Compound & Symmetry & Functional & CIELAB lightness L* \\
\hline
LaAuNi2 & Pmmn & ML-r2SCAN & 79 \\
Ga5Ni2Pd & I4/mmm & ML-r2SCAN & 79 \\
Ca$_{3}$V$_{2}$Zn$_{3}$Ru$_{6}$Au & Pmn2$_{1}$, no. 31 & ML-r2SCAN & 81 \\
CaAgGa6 & P4/mmm & ML-r2SCAN & 83 \\
Sr2AgSn5 & I4mm & ML-r2SCAN & 85 \\
Sr$_{3}$V$_{10}$Ga$_{14}$Pt$_{3}$ & P4/mmm, no. 123 & ML-r2SCAN & 78 \\
Ti$_{3}$Pd$_{2}$Zn$_{3}$ & Immm, no. 71 & ML-r2SCAN & 79 \\
Ti$_{2}$NbRh & P4/mmm, no. 123 & ML-r2SCAN & 80 \\